Note: every value here is a machine-learned estimate of the named method's result; none was calculated or measured. Some random noise has been added.

If ML-r2SCAN is used for substitutional As at the plane of contact between Ru and Si(110) (remark: an idealized interface), the resulting segregation energy (best interface site versus semiconductor bulk, negative values favour pile-up) is -0.7 eV.
The value we adopt for the ML-r2SCAN minimum segregation energy (interface minus semiconductor interior, at the most favourable site) of Co at an interstitial site sitting between the Nb (bcc) film and the Si(001) surface (remark: an idealized interface) is -3.0 eV.
For a system consisting of an extra Co atom between lattice sites at the interface between ZrSi2 and SiGe(001) (remark: an idealized interface), the ML-r2SCAN bulk-to-interface segregation energy is about -3.2 eV.
ML-r2SCAN predicts the segregation energy per atom (most stable interface position minus a position inside the semiconductor) for one C atom in place of a host Si atom at the plane of contact between BaGe6 and Si(001) (remark: an idealized interface) to be about -0.55 eV.
Next is Al occupying one Si site sitting between the C49-TiSi2 film and the SiGe(110) surface (remark: an idealized interface), where ML-r2SCAN puts the interfacial dopant segregation energy at -0.85 eV.
At the ML-r2SCAN level, the bulk-to-interface transfer energy (dopant energy at the best interface site minus that in the semiconductor) for an interface between amorphous Zr0.7La0.3O1.85 and Si(001) containing one O atom in an interstitial position (remark: an idealized interface; a learned potential made the glass) is -1.2 eV.
We report the ML-r2SCAN minimum segregation energy (interface minus semiconductor interior, at the most favourable site) for substitutional Ga on the Si site in the interfacial region of TaGe2/Si(001) (remark: an idealized interface) as -0.92 eV.
At the ML-r2SCAN level, the bulk-to-interface transfer energy (dopant energy at the best interface site minus that in the semiconductor) for As on the Si sublattice where Sn (white tin) meets Si(111) (remark: an idealized interface) is -0.94 eV.
At the ML-r2SCAN level, the solute segregation energy (energy with the dopant at its preferred interface site less that with it in the semiconductor) for interstitial vanadium at the junction of ErZn12 and SiGe(110) (remark: an idealized interface) is about -1.91 eV.
According to ML-r2SCAN, the dopant segregation energy (positive if the dopant prefers the semiconductor interior to every interface site) for Na at an interstitial site placed at the PtGe (MnP type)-on-Si(001) interface (remark: an idealized interface) equals about -1.6 eV.
The ML-r2SCAN value of the dopant segregation energy (positive if the dopant prefers the semiconductor interior to every interface site) for a single Au interstitial at the Ca5Ge3 (relaxed from COD 1525750)/Si(001) interface (remark: an idealized interface) is about -2.8 eV.
Our ML-r2SCAN estimate of the segregation energy (energy change on moving the dopant from inside the semiconductor to its most stable interface site) for F at an interstitial site where Sb meets Si(111) (remark: an idealized interface) is -1.5 eV.
Checked the ML-r2SCAN segregation energy (dopant energy at the best interface site minus that inside the semiconductor) for C at a site normally held by Ge at the junction of Zr2Si and Ge(111) (remark: an idealized interface) and got -1.7 eV.
ML-r2SCAN predicts the minimum segregation energy (interface minus semiconductor interior, at the most favourable site) for the La/Ge(111) heterointerface hosting a single B atom replacing Ge (remark: an idealized interface) to be -0.8 eV.
For a system consisting of the Li_i defect at the interface that SiGe(001) forms with NiSi2 (remark: an idealized interface), the ML-r2SCAN dopant segregation energy (positive if the dopant prefers the semiconductor interior to every interface site) is -1.2 eV.
Note on the Cu interstitial at the interface between LaSi2 (ThSi2 type) and SiGe(001) (remark: an idealized interface): segregation energy per atom (most stable interface position minus a position inside the semiconductor) with ML-r2SCAN is -1.91 eV.
